compound, space group, theory, result
MgZrCuAg, F-43m, ML-r2SCAN, absorptance averaged over the solar spectrum in the opaque limit 44.0 %
W₅V₄Ta, No. 123, ML-r2SCAN, bandgap calculated with spin–orbit coupling (SOC) 0.00 eV
ZnCo₃Y₃, No. 63, ML-r2SCAN, volume-normalized absorption cross section of a small nanosphere in water (700–1350 nm) 4.71 μm²/μm³
V₁₁Fe₈P₈RuN₂, No. 194, ML-r2SCAN, λ × ρ0 29.0 ×10⁻¹⁶ Ω m²
ReSe₂S₄, No. 62, ML-r2SCAN shifted to the HSE06 gap, Δn(589 nm) 0.80
FeGa₃Nb₄Ca₈O₂₄, No. 1, ML-r2SCAN+U, electron effective mass for density of states calculations 11.3 m₀
Si₈H₄CuAs₄NiS₄, No. 131, ML-r2SCAN+rVV10, λ × ρ0 105 ×10⁻¹⁶ Ω m²
LaAgOTe, No. 111, ML-r2SCAN shifted to the HSE06 gap + SOC, estimated absorption threshold measured from the band-gap energy 0.076 eV